Machine-learning estimates, not calculations

According to estimated HSE06, a complex of a Ga_C substitution and an O_C substitution in 4H-SiC has a pair binding energy (Ga_C(0) + O_C(+2) → Ga_C–O_C(+2)) of 0.66 eV.